ML-DFT-r2SCAN predicts that the interface between ZrN and InP(110) has an interface energy of 1.5 J/m². ML-r2SCAN+U predicts that In1 Lu1 O5 Ti1 (C2/m) has an estimated E<sub>g</sub> of 3.3 eV. ML-r2SCAN+rVV10 with HSE06 band edges predicts that cubic C(100) covered by monoclinic Nb<sub>2</sub>Se(100) (remark: this method failed a lab check) has a Φ<sub>Bn</sub> of 4.2 eV. ML-r2SCAN on a learned potential's paths predicts that Ru migration by the vacancy mechanism in SrScRu3 (Cmce) (path: the easiest) has an E<sub>m</sub> of 1.6 eV. ML-DFT-HSE06 predicts that Ru on Ge's site in Ba2GeO4 (P21/c) (remark: further charges may be stable) has a (+1/0) charge transition level above the VBM of 3.1 eV. ML-HSE06+D3 gives CdMnIn4S8 (P-4) a formation energy per atom of -0.8 eV per atom. ML-r2SCAN+rVV10 predicts that Cl2 Cs2 F2 Pd1 (Cmmm) (remark: without LO-TO splitting) has an ω<sub>max</sub>(Γ) of 460 cm⁻¹. ML-r2SCAN, quasi-harmonic to first order gives Ba3Se2O8 (Cm) a mean linear thermal expansion coefficient at room temperature from r2SCAN of 17 ×10⁻⁶ K⁻¹. ML-r2SCAN+rVV10 predicts that Cd1 Cs6 Pb8 (P-1) (temperature: 300) has a direction-averaged phonon thermal conductivity of the isotopically pure crystal at room temperature from the Boltzmann transport equation with r2SCAN of 0.24 W m⁻¹ K⁻¹. ML-r2SCAN+rVV10 predicts that Pb(110)/1L SnS<sub>2</sub> has a work of adhesion W<sub>adh</sub> for rigid separation of 0.5 J/m². ML-DFT-r2SCAN predicts that F2 O4 Pb2 Te1 (C2/c) has a shear modulus μ of 26 GPa. ML-r2SCAN+rVV10 with HSE06 band edges predicts that a film of tetragonal MnF<sub>2</sub>(100) on palmierite-type Sr<sub>3</sub>V<sub>2</sub>O<sub>8</sub>(01-15) has a valence band offset (film relative to the substrate) of 0.9 eV. ML-DFT-r2SCAN predicts that Ag2 Se1 (P4<sub>3</sub>2<sub>1</sub>2) has a high-frequency dielectric constant of 11. ML-DFT-r2SCAN gives Ni4 P2 V1 (P4<sub>2</sub>/mnm) an ω<sub>p</sub> of 2.3 eV. an ML model of the study of adsorption in HSE06+D4 (starting from r2SCAN's structures) predicts that the (0001) surface of Sc3RhIn2 (P-6m2) has an E<sub>ads</sub> of CO (HSE06+D4) of -2.3 eV. ML-DFT-r2SCAN gives Ag1 Ga11 Pd6 Sc8 Sr6 (R3m) (remark: without LO-TO splitting) an ω<sub>max</sub>(Γ) of 246 cm⁻¹. ML-r2SCAN+rVV10 with HSE06 band edges predicts that Cu(111)/1L WSSe (S side down) (remark: this method failed a lab check) has a Φ<sub>Bn</sub> of 0.4 eV. ML-DFT-r2SCAN gives Ca1 Ga1 I1 O6 (R-3m) an electron band mass of 0.6 m_e. ML-r2SCAN+rVV10 with HSE06 band edges gives orthorhombic OsAs<sub>2</sub>(010) covered by orthorhombic Co<sub>2</sub>Si(100) (remark: this method failed a lab check) a Φ<sub>Bn</sub> of 0.2 eV. ML-DFT-r2SCAN gives a neutral carbon-site vacancy in C16 Nb3 Zr13 (Pm-3m) (C-rich) a ΔE<sub>f</sub> of 0.2 eV. ML-r2SCAN with HSE06 band edges predicts that a native phosphorus interstitial in Al3 P1 Se3 (Cmc2<sub>1</sub>) (at the allowed chemical potentials that minimize its formation energy) (remark: further charges may be stable) has a formation energy for E<sub>F</sub> in the middle of the band gap of 2.5 eV. ML-r2SCAN with HSE06 band edges gives the interface between Ti<sub>2</sub>Ga and Ge(001) (remark: this method failed a lab check) a Φ<sub>Bn</sub> of 0.5 eV. an ML model of the study of adsorption in HSE06 (starting from r2SCAN's structures) gives the (211) surface of ErNi4P2 (P42/mnm) a HSE06 adsorption energy of H of -0.8 eV. ML-r2SCAN+rVV10 with HSE06 band edges predicts that Ca(111) on Bi2O3(010) (bismite structure) has a Φ<sub>Bn</sub> of 0.8 eV.